Estimates, from a fitted model

Table. ML-estimated formation enthalpy [eV/atom].
HfCl2 (hafnium dichloride) -1.8
CeNb2O7 [C2/m] -3.1
Na7P13 [R-3m, No. 166] -0.40
OsSi3 -0.18
Cl3NaZn -1.7
Sm0.9Fe0.1CoO2.982 -2.5
Cs2F4Mg -3.4
C2Ni2 0.16
ScAs0.9Sb0.1 -1.4
Tb2Ir0.8Pt1.2O7 -2.3
CoN3Sr [C2/m, No. 12] -0.30
I8Rb4Te -1.1
BF6Tl -2.5
As5NdO14 -1.8
BeN (beryllium mononitride) -0.9
FO3Rb -1.2